{"formula": "LaCuWGe₂ (lanthanum copper tungsten germanide)", "sg": "I-4m2", "xc": "ML-r²SCAN", "bulk modulus B [GPa]": 122}
{"formula": "junction between β-Al₁.₂₅In₀.₂₅Ga₀.₅O₃ and β-Al₀.₇₅In₀.₂₅GaO₃ on a (001) β-AlGaO₃ substrate", "xc": "an ML model of a dielectric-dependent hybrid + spin-orbit coupling", "remark": "this method failed a lab check", "ΔE_c (second layer relative to the first layer) [eV]": -0.2}